Estimates from a network trained on simulations for real and hypothetical materials (not first-principles results):

ML-DFT-r2SCAN run on tetragonal LiMnP (space group #129), at 300 K finished: lattice thermal conductivity in 100 nm grains = 6.6 W/(m K)
ML-DFT-r2SCAN run on orthorhombic monocalcium aluminate (space group #62), at 300 K finished: lattice thermal conductivity in 100 nm grains = 10.3 W/(m K)